A fitted model's guesses for possibly hypothetical materials (not calculations).

[ML-DFT-r2SCAN] tetragonal ScIrPtZn [I4̄m2, No. 119]: bulk modulus B = 189 GPa
[ML-DFT-r2SCAN] cubic LiYbAgGe₂Cl₈ [Pa3̄, No. 205]: bulk modulus B = 19.1 GPa
[ML-DFT-r2SCAN] LiMoOsAl [F-43m]: bulk modulus B = 201 GPa
[ML-DFT-r2SCAN] tetragonal YPdGa₂Ge₄ [P4/mmm, No. 123]: bulk modulus B = 86 GPa
[ML-DFT-r2SCAN] Cr2Mn3Al [P4/mmm]: bulk modulus B = 86 GPa
[ML-DFT-r2SCAN] tetragonal BSbO₄ [I4₁md, No. 109]: bulk modulus B = 225 GPa
[ML-r²SCAN+rVV10] monoclinic HgTeSe₂ [P2₁/c, No. 14]: bulk modulus B = 21.9 GPa
[ML-DFT-r2SCAN] hexagonal CaNi₄Ga₆ [P6̄m2, No. 187]: bulk modulus B = 118 GPa
[ML-DFT-r2SCAN] monoclinic BaGeB₂Sb₆S₁₀ [Pc, No. 7]: bulk modulus B = 21.6 GPa
[ML-r²SCAN+U] trigonal SrMgCoF₆ [P3̄1c, No. 163]: bulk modulus B = 74 GPa
[ML-DFT-r2SCAN] hexagonal ordered ZrSb₀.₂₅As₀.₅P₀.₂₅ [P6̄m2, No. 187]: bulk modulus B = 123 GPa
[ML-r²SCAN+rVV10] monoclinic Ho₃Te₂As₄Se₆S [P2₁, No. 4]: bulk modulus B = 42.6 GPa
[ML-DFT-r2SCAN] tetragonal Ba₂YSc₂Zn₆Si₃ [P4̄m2, No. 115]: bulk modulus B = 62 GPa
[ML-r²SCAN+U] MgMn2Cr2O7 [Cm]: bulk modulus B = 175 GPa
[ML-r²SCAN+rVV10] monoclinic Sn₃O₄F₄ [Cm, No. 8]: bulk modulus B = 69 GPa
[ML-r²SCAN+rVV10] monoclinic Cu₈Ge₈PtAu₇ [Pc, No. 7]: bulk modulus B = 128 GPa